Surrogate-model predictions

{"formula": "2H-MoS2", "sg": "P6_3/mmc, No. 194", "case": "Hf substitutional on Mo paired with a Mg substitutional on Mo (Hf_Mo–Mg_Mo)", "xc": "ML-predicted DFT-HSE06", "remark": "shallow levels aren't counted", "(−1/−2) double acceptor level above the valence band [eV]": 0.7}
{"formula": "sapphire (Al2O3)", "case": "Sn substitutional on Al paired with an Y substitutional on Al (Sn_Al–Y_Al)", "xc": "surrogate DFT-HSE06", "remark": "shallow levels aren't counted", "(−1/−2) double acceptor level below the conduction band [eV]": 0.07}